Estimates only: a machine-learned model predicted what each named method would give, and no value below is a calculation or measurement. Some random noise has been added.

The estimated r2SCAN meta-GGA prediction for the segregation energy per dopant atom of the V3Si (A15)/Ge(110) heterointerface hosting a substitutional P atom (remark: an idealized interface) is -2.4 eV.
If you need the interfacial work of separation for a layer of Pd(111) on a substrate of HfO2(210) (polar orthorhombic hafnia type) with a sheet density of 7.0e14 F atoms per cm² sandwiched between them (remark: not checked against measurements), estimated r2SCAN meta-GGA gives 1.0 J/m^2.
Within the estimated HSE06 hybrid DFT approximation, the binding energy for neutral defects (positive = bound) for a P–Cu defect pair (P_{Cd}–Cu_{i}) in cadmium(II) telluride takes the value 1.50 eV.
Estimated r2SCAN meta-GGA predicts the segregation energy (negative when the best interface site is more stable than a site inside the semiconductor) for B at an interstitial site at the boundary between Si(111) and a film of ErBi (remark: an idealized interface) to be -2.6 eV.
Applied to the Ag(111)/anti-rutile-type Ti2N(101) stack with S at 7.0 atoms per nm² between the layers (remark: this method has passed no lab check, and failed one on pairs that react), estimated r2SCAN+rVV10 gives the relaxed adhesion energy (work per area to split the interface, minimized over which surface keeps the impurity) as about 1.0 J/m^2.
Question: For the Au(111)/monoclinic tungsten trioxide-type WO3(001) interface after the addition of S at an areal density of 9.2 nm^-2 (remark: this method failed a lab check: a work of adhesion's change between two substrates), what is the relaxed work of separation (impurity left on the energetically preferred surface) in estimated r2SCAN+rVV10? Answer: about 0.3 J/m^2.
Estimated r2SCAN meta-GGA energy of segregation (dopant at the optimal interface site minus dopant in the semiconductor) for Ga substituting for Si sitting between the V film and the SiGe(110) surface (remark: an idealized interface): -0.7 eV.
For the NiAl(110)/W5Si3-type Mo5Si3(101) interface after the addition of a sheet density of 6.7e14 Cl atoms per cm² (remark: this method has passed no lab check, and failed one on pairs that react), the relaxed interfacial work of separation expected from estimated r2SCAN+rVV10 is 0.4 J/m^2.
Based on estimated HSE06 hybrid DFT, the association energy for neutral pair from neutral constituents (isolated defects minus complex) for a complex of Cr in an interstitial position and Au in an interstitial position (Cr$_{i}$–Au$_{i}$) in diamond-cubic Ge is estimated at 0.4 eV.
The estimated r2SCAN meta-GGA prediction for the segregation energy per atom (most stable interface position minus a position inside the semiconductor) of the SrGe/Si(110) heterointerface hosting the P-on-Si substitution (remark: an idealized interface) is -1.3 eV.
We report the estimated r2SCAN+rVV10 relaxed work of separation (impurity left on the energetically preferred surface) for the Ru(0001)/BaO-terminated cubic perovskite-type BaZrO3(001) junction incorporating 3.8 atoms/nm² of H (remark: this method failed a lab check: a work of adhesion's change between two substrates) as about 0.9 J/m^2.
The estimated r2SCAN meta-GGA value of the segregation energy (negative when the best interface site is more stable than a site inside the semiconductor) for a single B interstitial located at the SiGe(110)/La boundary (remark: an idealized interface) is about -3.7 eV.
For W on Ge's site next to interstitial Mn in zinc-blende SiGe (F-43m, an ordered alloy), estimated HSE06 hybrid DFT gives the binding energy E_b for neutral pair from neutral constituents (positive if bound) as 2.1 eV.
When Te on Ge's site next to interstitial Mn in diamond-cubic Ge (Fd-3m) is treated with estimated HSE06 hybrid DFT, the pair binding energy for neutral pair from neutral constituents (positive if bound) is 0.79 eV.
The estimated r2SCAN meta-GGA result for the impurity-modified work of separation of the Sr(001)/rock salt-type ZrC(001) boundary decorated with S at 2.25 monolayer coverage (remark: not checked against measurements) is about 0.0 J/m^2.
